Learned estimates of DFT results for materials that may not exist (not first-principles results):

Formula  Symmetry  Case  Method  Remark  Result
U3LiK3S8  R-3m, rhombohedral  -  ML-r2SCAN+rVV10  -  ΔH_f -1.71 eV atom⁻¹
CaGa2O4  Fd-3m  interstitial O, in the growth that favours it most  ML-r2SCAN with HSE06 band edges  further charges may be stable  E_form (E_F at midgap) 2.25 eV
amorphous Ta43Ir35Fe22  -  -  ML-DFT (r2SCAN)  a learned potential made the glass  mass per unit volume 15.84 g/cm^3
melt-quenched amorphous SnO2–TeO2–SiO2 (66 mol% SnO2, 20 mol% TeO2, 14 mol% SiO2)  -  -  ML-r2SCAN+rVV10  a learned potential made the glass  Young's modulus 92 GPa
AlMgCdAgS4  I-4, tetragonal  substitutional palladium impurity at the silver site  an ML model of the study of a defect (r2SCAN+rVV10, against HSE06's band edges)  further charges may be stable  defect formation energy at mid-gap under the most favorable growth conditions 1.20 eV
a-SiO2/(V,Pm)O_x/a-HfO2 (V:Pm = 75:25 in the interlayer)  -  -  ML-DFT (r2SCAN)  a learned potential made the glass; this method failed a lab check; the HfO2 is largely crystalline  Vth change -0.276 V
LaNiMoO  P4/nmm  neutral O vacancy, O-rich  ML-DFT (r2SCAN)  -  defect formation enthalpy ΔH_f 6.05 eV
Sr4Ra3BaO8  C2, monoclinic  (001) surface plane, from the bulk band edges  ML-hybrid DFT (HSE06)  -  ionisation energy 3.44 eV
melt-quenched amorphous ZrO2–SrO (79 mol% ZrO2, 21 mol% SrO)  -  -  ML-DFT (r2SCAN)  a learned potential made the glass  dielectric constant κ (static) 20.7
Hg2SiSe4  I-42m, tetragonal  substitutional phosphorus impurity at the mercury site  an ML model of the study of a defect (r2SCAN+rVV10, against HSE06's band edges, with one trapped carrier's self-interaction removed)  further charges may be stable  defect formation energy at mid-gap under the most favorable growth conditions 0.64 eV
In6AlN7  R-3, rhombohedral  (01-15) surface plane  ML-DFT (r2SCAN)  -  ionisation energy 4.95 eV
BaIn2Sn2  I4/mmm  -  ML-DFT (r2SCAN)  -  Drude plasma frequency 5.42 eV
Cr10BaS16  P-1, triclinic  -  ML-DFT (r2SCAN)  -  average linear thermal expansion coefficient at 300 K 10.9 10⁻⁶/K
Ni3Sc2Ge  P63/mmc, hexagonal  -  ML-DFT (r2SCAN)  -  shear modulus 78 GPa
monolayer WSSe (S side down) on Td-WTe2  -  -  ML-r2SCAN+rVV10 with HSE06 band edges  this method failed a lab check  electron barrier height 0.59 eV
PtIn16Sb15  I-4m2  -  ML-DFT (r2SCAN)  without LO-TO splitting  maximum zone-center phonon frequency (no LO-TO splitting) 184 cm-1
AlNb4Sc3Sr4O20  P4/nmm, tetragonal  -  ML-DFT (r2SCAN)  -  effective hole mass 2.48 m_e
Ba2Pt2GaSn3  Cm  -  ML-DFT (r2SCAN)  -  ΔH_f -0.80 eV atom⁻¹
Rb3ReO5  P-1  (01-3) surface, from the bulk band edges  ML-r2SCAN+U  -  ionisation energy 4.32 eV
ZrOs2/GaAs(001) contact  -  -  ML-DFT (r2SCAN)  -  interface energy 0.60 J/m^2
SrNi9B6Ru3  R-3m  -  ML-DFT (r2SCAN)  -  room-temperature resistivity 38.2 μΩ cm
AlAuBe2Te4  I-42m, tetragonal  hydrogen interstitial  an ML model of the study of a defect (r2SCAN, against HSE06's band edges)  further charges may be stable  defect formation energy at mid-gap under the most favorable growth conditions 1.46 eV
ZnF2(100) (P42/mnm) grown on RbDyO2(0001) (R-3m)  -  -  ML-r2SCAN+rVV10  this method failed a lab check  work of separation per unit area 0.35 J/m^2
In4Sn3O12(01-1) (P-1) grown on TlBr(110) (Pm-3m)  -  -  ML-r2SCAN+rVV10  this method failed a lab check  work of separation per unit area 0.74 J/m^2
W(111) (Im-3m) contact to InSb(111)A (F-43m)  -  -  ML-r2SCAN+rVV10 with HSE06 band edges  this method failed a lab check  electron barrier height -0.11 eV
CrGaIrF9  R-3  -  ML-r2SCAN and HSE06  -  high-frequency dielectric constant 2.71
Ba2O  R-3m, rhombohedral  -  ML-r2SCAN+U  -  ΔH_f -1.76 eV atom⁻¹
Fm-3m LaN(100) on C2/c YNbO4(22-1)  -  -  ML-r2SCAN+rVV10 with HSE06 band edges  -  valence band lineup (film measured from the substrate) 3.21 eV
melt-quenched amorphous Ga2O3–SnO2–SiO2–GeO2 (24.2 mol% Ga2O3, 29.8 mol% SnO2, 27.3 mol% SiO2, 18.6 mol% GeO2)  -  -  ML-r2SCAN+rVV10  a learned potential made the glass  Young's modulus 91 GPa
Ir4GaAl2  I4/mmm  Al and Ir on each other's sites, charge: 0  ML-DFT (r2SCAN)  -  defect formation energy E_form of a closely spaced antisite pair 1.92 eV
WB2(0001) (P63/mmc) contact to LaYO3(001) (Pnma)  -  -  ML-r2SCAN+rVV10 with HSE06 band edges  this method failed a lab check  electron barrier height 2.42 eV
B2PAs  P-4m2, tetragonal  substitutional carbon impurity at the boron site, in the growth that favours it most  ML-r2SCAN+rVV10 with HSE06 band edges  further charges may be stable  E_form (E_F at midgap) 1.89 eV